About these data: all values are estimated by a machine-learned model of the named method and are neither calculated nor measured. Some random noise has been added.

Within ML-estimated hybrid DFT (HSE06), the binding energy Eb (positive = bound) for neutral defects for Cl on Ge's site next to interstitial Ag in diamond-cubic Ge (Fd-3m) comes to 2.0 eV.
The ML-estimated DFT (r2SCAN) number for the work of separation of Ag(111)/TaN-terminated Ta2N(-12-11) with Cl at 0.87 monolayer coverage between film and substrate (remark: not checked against measurements) is 0.3 J/m^2.
With ML-estimated hybrid DFT (HSE06), the sequential binding energy (energy with which the preformed neutral cluster holds one further neutral interstitial) for a vacancy with four Se on neighbouring lattice sites in diamond cubic Si (Fd-3m) after capturing a single Ag interstitial is about 1.9 eV.
Our ML-estimated hybrid DFT (HSE06) estimate of the pair binding energy (neutral defects, positive = bound) for the vacancy-carbon pair (Vac_Ge–C_O) in rutile GeO₂ (#136) is 5.97 eV.
The value we adopt for the ML-estimated DFT (r2SCAN) best-site segregation energy (interface minus semiconductor interior) of the B_i defect at the Sr5Si3/SiGe(001) interface (remark: an idealized interface) is -2.22 eV.
